Values estimated by a neural network:

We ran ML-r²SCAN+rVV10 with HSE06 band edges on Ti2AlN(0001) on rhombohedral InSe(0001), fit 2 (remark: this method failed a lab check) and found that its Φ_Bn is 0.67 eV. When a (1 0 1)-oriented bismuth pyrotitanate surface (No. 46) (from the bulk band edges) is calculated with ML-r²SCAN, the E_vac − E_VBM is 6.21 eV. We ran ML-r²SCAN+rVV10 on a (1 0 1)-oriented Sm2SnS5 surface (No. 55) (remark: 4f levels left out) and found that its E_vac − E_VBM is 5.77 eV. When CuZn(110) deposited on ruthenium diboride-structured OsB2(110) is calculated with ML-r²SCAN+rVV10 (remark: this method failed a lab check), the work of separation W_sep is 3.12 J/m^2. When Ba3PoGe2S5O5 (No. 15) is calculated with ML-r²SCAN, the predicted bandgap is 2.06 eV. When Cl on O's site in MnPd3O8 (R-3m) (in the growth that favours it most) is calculated with ML-r²SCAN with HSE06 band edges (remark: further charges may be stable), the formation energy (E_F = E_g/2) is 1.85 eV. We ran ML-r²SCAN+U on MgNiBi2F10 (No. 15) and found that its enthalpy of formation is -2.79 eV atom⁻¹. We ran ML-r²SCAN with hybrid band edges on the interface between a-Ti0.6Be0.4O1.6 and Si (remark: a learned potential made the glass; this method failed a lab check) and found that its conduction band offset ΔE_c (positive if lower in Si) is 0.30 eV.